1L-GaSe on a ZrSiSe electrode by ML-r2SCAN+rVV10 with HSE06 band edges (remark: this method failed a lab check) → Schottky barrier to the conduction band 1.60 eV
1L-SnSe$_2$ on a Pt$_3$Sn(111) electrode by ML-r2SCAN+rVV10 with HSE06 band edges (remark: this method failed a lab check) → Schottky barrier to the conduction band 0.01 eV
1L-PtTe$_2$ on a NbC(100) electrode by ML-r2SCAN+rVV10 with HSE06 band edges (remark: this method failed a lab check) → Schottky barrier to the conduction band 0.50 eV
1L-MoSe$_2$ on an AuAl$_2$(111) electrode by ML-r2SCAN+rVV10 with HSE06 band edges (remark: this method failed a lab check) → Schottky barrier to the conduction band 0.64 eV
1L-Sb$_2$Te$_3$ on a Pt$_3$Sn(111) electrode by ML-r2SCAN+rVV10 with HSE06 band edges (remark: this method failed a lab check) → Schottky barrier to the conduction band -0.02 eV
1L-ZrNCl on a PdBi$_2$ electrode by ML-r2SCAN+rVV10 with HSE06 band edges (remark: this method failed a lab check) → Schottky barrier to the conduction band 0.14 eV
monolayer BiOI on Fe(110) by ML-r2SCAN+rVV10 with HSE06 band edges (remark: this method failed a lab check) → Schottky barrier to the conduction band -0.60 eV
1L-PtTe$_2$ on a VTe$_2$ electrode by ML-r2SCAN+rVV10 with HSE06 band edges (remark: this method failed a lab check) → Schottky barrier to the conduction band 0.75 eV
1L-ZrSe$_3$ on a Nb$_2$CS$_2$ electrode by ML-r2SCAN+rVV10 with HSE06 band edges (remark: this method failed a lab check) → Schottky barrier to the conduction band 0.94 eV
1L-MoSSe (Se side down) on a WSi$_2$(110) electrode by ML-r2SCAN+rVV10 with HSE06 band edges (remark: this method failed a lab check) → Schottky barrier to the conduction band 0.70 eV
1L-PtSe$_2$ on a ZrTe$_2$ electrode by ML-r2SCAN+rVV10 with HSE06 band edges (remark: this method failed a lab check) → Schottky barrier to the conduction band 0.90 eV
1L-α-In$_2$Se$_3$ (tetrahedral In down) on a Pd(100) electrode by ML-r2SCAN+rVV10 with HSE06 band edges (remark: this method failed a lab check) → Schottky barrier to the conduction band 0.42 eV
monolayer HfSe2 on Cu(111) by ML-r2SCAN+rVV10 with HSE06 band edges (remark: this method failed a lab check) → Schottky barrier to the conduction band 0.17 eV
1L-ZrS$_2$ on a 1T-TaS$_2$ electrode by ML-r2SCAN+rVV10 with HSE06 band edges (remark: this method failed a lab check) → Schottky barrier to the conduction band 0.35 eV
1L-MoSi$_2$N$_4$ on a RhTe$_2$ electrode by ML-r2SCAN+rVV10 with HSE06 band edges (remark: this method failed a lab check) → Schottky barrier to the conduction band 1.43 eV
1L-BiOI on a Sn(100) electrode by ML-r2SCAN+rVV10 with HSE06 band edges (remark: this method failed a lab check) → Schottky barrier to the conduction band -0.34 eV
1L-Bi$_2$Te$_3$ on a TaSe$_2$ electrode by ML-r2SCAN+rVV10 with HSE06 band edges (remark: this method failed a lab check) → Schottky barrier to the conduction band 0.32 eV
1L-PtS$_2$ on a 1T-TaSe$_2$ electrode by ML-r2SCAN+rVV10 with HSE06 band edges (remark: this method failed a lab check) → Schottky barrier to the conduction band 0.77 eV
monolayer SnSe on Ta2Se by ML-r2SCAN+rVV10 with HSE06 band edges (remark: this method failed a lab check) → Schottky barrier to the conduction band 0.63 eV
1L-GaSe on a PtTe electrode by ML-r2SCAN+rVV10 with HSE06 band edges (remark: this method failed a lab check) → Schottky barrier to the conduction band 1.36 eV
1L-α-In$_2$Se$_3$ (octahedral In down) on an Ag(100) electrode by ML-r2SCAN+rVV10 with HSE06 band edges (remark: this method failed a lab check) → Schottky barrier to the conduction band -0.55 eV
monolayer PtSe2 on Ag(111) by ML-r2SCAN+rVV10 with HSE06 band edges (remark: this method failed a lab check) → Schottky barrier to the conduction band 0.73 eV
1L-SnSe on an AuAl$_2$(111) electrode by ML-r2SCAN+rVV10 with HSE06 band edges (remark: this method failed a lab check) → Schottky barrier to the conduction band 0.67 eV
1L-HfSe$_2$ on a Ru(0001) electrode by ML-r2SCAN+rVV10 with HSE06 band edges (remark: this method failed a lab check) → Schottky barrier to the conduction band 0.26 eV
1L-SnSe on a graphite electrode by ML-r2SCAN+rVV10 with HSE06 band edges (remark: this method failed a lab check) → Schottky barrier to the conduction band 1.34 eV
1L-Bi$_2$Se$_3$ on an Ag(111) electrode by ML-r2SCAN+rVV10 with HSE06 band edges (remark: this method failed a lab check) → Schottky barrier to the conduction band -0.89 eV
1L-MoSe$_2$ on a Nb$_2$CS$_2$ electrode by ML-r2SCAN+rVV10 with HSE06 band edges (remark: this method failed a lab check) → Schottky barrier to the conduction band 1.64 eV
1L-PbI$_2$ on a Mo(100) electrode by ML-r2SCAN+rVV10 with HSE06 band edges (remark: this method failed a lab check) → Schottky barrier to the conduction band 1.17 eV
1L-MoSSe (S side down) on a HfN(100) electrode by ML-r2SCAN+rVV10 with HSE06 band edges (remark: this method failed a lab check) → Schottky barrier to the conduction band 0.36 eV
1L-arsenene on a W(110) electrode by ML-r2SCAN+rVV10 with HSE06 band edges (remark: this method failed a lab check) → Schottky barrier to the conduction band 0.88 eV
1L-ZrS$_3$ on a Co(10-10) electrode by ML-r2SCAN+rVV10 with HSE06 band edges (remark: this method failed a lab check) → Schottky barrier to the conduction band 0.22 eV